Estimates, from a fitted model

Columns: ML-estimated band-gap energy [eV]; ML-estimated fusion temperature [K]; ML-estimated formation energy [eV/atom]; ML-estimated Debye temperature Θ_D [kelvins]; ML-estimated thermal conductivity [W/(m K)]
CBr2 is 4.01, 336, 0.12, 125, 2.75
LiGa0.47In0.53Te2 is 1.81, 944, -0.70, 185, 2.73
Cu1.9Na0.1SnS3 is 1.10, 1043, -0.45, 278, 1.77
Mg3TeO6 is 4.56, 2104, -2.5, 615, 5.7
K0.09Na8.91O35V14 is 0.70, 1175, -2.5, 406, 2.56
GaS2 is 2.73, 1109, -0.74, 266, 4.11
Tl3W2Cl9 is 2.38, 726, -1.1, 133, 0.95
ScCsS2 [P63/mmc] is 3.12, 1726, -2.0, 291, 1.78
Cd11As3S12I4Br3 is 2.47, 961, -0.61, 179, 0.59
Mg2ScSbO6 [Fm-3m] is 4.48, 2263, -2.8, 647, 6.1
Hg(AuS)2 is 1.89, 899, -0.12, 114, 1.06
Ba2As0.63Bi1.37Se5 is 0.99, 1237, -1.2, 187, 0.457
Eu2MnNiO6 is 1.46, 1810, -2.6, 414, 3.45
SbTe0.9Se0.1I is 1.25, 694, -0.19, 136, 0.74
CsNd2O6 [R-3] is 4.23, 1664, -2.4, 296, 1.67
Y0.5La0.5CuOSe is 2.66, 1714, -2.2, 283, 1.97
LaCoSO is 0.98, 1710, -2.2, 297, 2.67
Al13K3O21 is 6.51, 1940, -3.3, 589, 4.83
Ce0.6La0.4BP2 is 0.74, 1820, -1.0, 390, 3.33
Bi0.1Ga1.9O3 is 4.62, 1778, -2.2, 522, 6.3
ZnS0.75O0.25 is 3.05, 1727, -1.2, 350, 6.2
SiPPt is 0.85, 1517, -0.60, 427, 16.6
ScTl0.9K0.1Te2 is 0.66, 1403, -1.1, 173, 0.86
La0.9Ce0.1P3O9 is 7.69, 1218, -2.9, 410, 3.16
Sn0.35Te0.32Pb0.68Se0.65 is 0.10, 1127, -0.42, 182, 0.95
NaYb(VS3)2 is 0.70, 1305, -1.3, 274, 1.20
Cd0.4Mn0.6Se is 2.47, 1443, -0.77, 195, 2.13
BiTeBr0.94Cl0.06 is 0.60, 776, -0.44, 135, 0.64
SrHf0.6Ge0.4O3 is 5.15, 2327, -3.3, 490, 3.75
OS is 3.51, 289, -0.9, 205, 4.33
MnSiAg2S4 is 2.74, 1164, -0.66, 235, 0.58
SnSb1.35Bi0.65Te4 is 0.27, 845, -0.23, 163, 0.62